Properties predicted by machine learning for materials that may not exist (not simulated directly).

Calculations on amorphous Al52Ba48 oxide with ML-r²SCAN (remark: a learned potential made the glass) yield a static dielectric constant of 12.2.
With ML-r²SCAN, we obtain for a-Si0.93Hf0.07ON0.667 (remark: a learned potential made the glass) a static dielectric constant of 6.40.
With ML-r²SCAN, we obtain for amorphous B92Ni8 oxide (remark: a learned potential made the glass) a static dielectric constant of 3.85.
Calculations on amorphous 75.6SnO2–11.1In2O3–13.3GeO2 (mol%) with ML-r²SCAN (remark: a learned potential made the glass) yield a static dielectric constant of 14.4.
Calculations on amorphous Si67Al24Hf9 oxide with ML-r²SCAN (remark: a learned potential made the glass) yield a static dielectric constant of 5.24.
With ML-r²SCAN, we obtain for amorphous Ba42Al39Co19 oxide (remark: a learned potential made the glass) a static dielectric constant of 12.1.
With ML-r²SCAN, we obtain for a-Hf0.62La0.31Al0.07O0.924N0.591 (remark: a learned potential made the glass) a static dielectric constant of 23.3.
Calculations on amorphous Si85Zr8Al7 oxide with ML-r²SCAN (remark: a learned potential made the glass) yield a static dielectric constant of 4.47.
With ML-r²SCAN, we obtain for amorphous 72.1ZnO–18.6WO3–9.3P2O5 (mol%) (remark: a learned potential made the glass) a static dielectric constant of 10.8.
Calculations on amorphous 56.5HfO2–25.9ZrO2–8.8Sc2O3–8.8Y2O3 (mol%) with ML-r²SCAN (remark: a learned potential made the glass) yield a static dielectric constant of 20.6.
With ML-r²SCAN, we obtain for amorphous 56HfO2–36TiO2–8SiO2 (mol%) (remark: a learned potential made the glass) a static dielectric constant of 20.0.
Calculations on amorphous Si63Al37 oxynitride with 56% N with ML-r²SCAN (remark: a learned potential made the glass) yield a static dielectric constant of 8.1.
With ML-r²SCAN, we obtain for amorphous 70.9Al2O3–29.1ZrO2 (mol%) (remark: a learned potential made the glass) a static dielectric constant of 11.0.
Calculations on amorphous 62SnO2–38BaO (mol%) with ML-r²SCAN (remark: a learned potential made the glass) yield a static dielectric constant of 13.7.
With ML-r²SCAN, we obtain for amorphous Sb49As14Ge7S30 (remark: a learned potential made the glass) a static dielectric constant of 28.2.
With ML-r²SCAN, we obtain for a-Sb9Ge22In6Te63 (remark: a learned potential made the glass) a static dielectric constant of 32.5.